These calculated values have been blurred a little, so none is exact

Calculations on a nearest-neighbor pair of a hydrogen atom at an interstitial site and iron on the gallium site in wurtzite GaN with approximate HSE06 yield an association energy for Fe_Ga(-1) + H_i(+1) → Fe_Ga–H_i(0) of 1.48 eV.

With approximate HSE06, we obtain for sulfur in place of one arsenic atom paired with the arsenic vacancy in zinc-blende GaAs (remark: S_As–v_As can rearrange into a lower defect; v_As can rearrange into a lower defect) a fixed-charge binding energy for S_As(+1) + v_As(+1) → S_As–v_As(+2) of -0.37 eV.

With approximate HSE06, we obtain for C on Al's site next to Zr on Al's site in alpha-Al2O3 a pair binding energy (C_Al(+1) + Zr_Al(+1) → C_Al–Zr_Al(+2)) of 0.39 eV.

With approximate HSE06, we obtain for a single N atom replacing O paired with Zn substituting for Ga at nearest-neighbour distance in beta-Ga2O3 (space group C2/m) (remark: N_O–Zn_Ga(+1) is lower with its parts further apart; N_O–Zn_Ga(+1) has rearranged away from the named sites; the host may rearrange around N_O–Zn_Ga(+1)) a binding energy (positive if they attract) (N_O(+2) + Zn_Ga(-1) → N_O–Zn_Ga(+1)) of 1 eV.

With approximate HSE06, we obtain for Sn on the Ga site next to Zn at a Ga site in crystalline InGaZnO4, with Ga and Zn ordered in rows a binding energy evaluated at the conduction band's bottom of 0.53 eV.

Calculations on interstitial O immediately neighbouring the Au_Si substitutional defect in c-Si with approximate HSE06 yield a binding energy in the neutral charge state of 0.66 eV.

With approximate HSE06, we obtain for the Hf_La-H_i pair in hexagonal La2O3 an equilibrium binding energy at the host's own trapped hole's level of 0.16 eV.

With approximate HSE06, we obtain for a complex of a C_Si substitution and P in place of one Si atom in alpha-quartz SiO2 (space group P3221) a charge-conserving binding energy for C_Si(0) + P_Si(+1) → C_Si–P_Si(+1) of 0.45 eV.